Rough figures, taken from calculations and perturbed at random

formula	case	theory	-1/-3 thermodynamic level (from VBM) [eV]
monoclinic HfO2	first-neighbour pair formed by Y substituting for Hf and Sn at a site normally held by Hf	approximate HSE06	5.06